Calculated results with some random noise added

The Nb_Hf-Sr_Hf complex in monoclinic HfO2 was studied in approximate HSE06, where its fixed-charge binding energy (q = -1) equals 0.77 eV. Within approximate HSE06, Pt on Si's site next to interstitial O in diamond cubic Si [Fd-3m] is found to have an association energy for Pt_Si(+1) + O_i(0) → Pt_Si–O_i(+1) of 0.58 eV. The C_N substitutional defect paired with the V_Al defect at nearest-neighbour distance in w-AlN was studied in approximate HSE06 (remark: C_N–v_Al(+2) can rearrange into a lower defect; C_N–v_Al(+2) may not be converged; C_N–v_Al can rearrange into a lower defect; v_Al can rearrange into a lower defect), where its defect-pair binding energy for C_N(+1) + v_Al(+1) → C_N–v_Al(+2) equals 5.7 eV. Y on the Zr sublattice directly beside Sc at a site normally held by Hf in HfZrO4 [Pc] (an ordered alloy) was studied in approximate HSE06, where its defect-pair binding energy for Sc_Hf(-1) + Y_Zr(-1) → Sc_Hf–Y_Zr(-2) equals 0 eV. The Si monovacancy directly beside interstitial H in beta-Si3N4 was studied in approximate HSE06 (remark: the host may rearrange around v_Si–H_i(0); v_Si can rearrange into a lower defect), where its binding energy (positive if they attract) (v_Si(-1) + H_i(+1) → v_Si–H_i(0)) equals 3.09 eV. Within approximate HSE06, a nearest-neighbor pair of a Na atom at an interstitial site and substitutional S on the O sublattice in α-quartz SiO2 (remark: the host may rearrange around Na_i(-1)) is found to have a binding energy (positive if they attract) (Fermi level at the conduction band's bottom) of 1.51 eV. Within approximate HSE06, Sb on Ge's site next to interstitial H in diamond-cubic Ge [Fd-3m] is found to have a E_B (neutral) of 1.32 eV. Within approximate HSE06, Ti replacing a Hf atom beside B in place of one Si atom in hafnon (HfSiO4) is found to have a binding energy of the pair in charge state 0 of 0.46 eV.